A fitted model's guesses (not simulated directly).

ML-r2SCAN+rVV10 run on Ba (110)/MoO2 (010) interface (remark: this method failed a lab check) finished: interface separation energy = 2.08 J m⁻²
ML-RPBE run on ScTi2N3 [P4/nmm], (100) surface finished: DFT-RPBE adsorption energy E_ads of O = -0.53 eV
ML-r2SCAN with HSE06 band edges run on Hf2Ga/GaN (0001) metal-semiconductor junction (remark: this method failed a lab check) finished: electron barrier height = 0.52 eV
ML-r2SCAN+rVV10 run on Ba2Sb2O7 [Imma] finished: effective hole mass = 2.09 mₑ
ML-HSE06 with spin–orbit coupling run on junction between In0.5Ga0.5As0.875P0.125 and In0.4375Al0.5625As0.75Sb0.25 on GaSb(001) (remark: this method failed a lab check) finished: conduction-band offset (In0.4375Al0.5625As0.75Sb0.25 minus In0.5Ga0.5As0.875P0.125) = 0.60 eV
ML-r2SCAN run on FeCo3As4 [Pm] finished: ω_p = 2.56 eV
ML-GW (G0W0 from HSE06) run on PtAu2MoO6 [Pbcm] finished: predicted VBM–CBM gap = 1.85 eV
ML-r2SCAN run on Mg8Sn7PoF48 [P-1] finished: predicted VBM–CBM gap = 4.61 eV